* PdAs2 contact to Si(001), with In segregation: ML-r²SCAN specific interface energy γi 0.74 J/m^2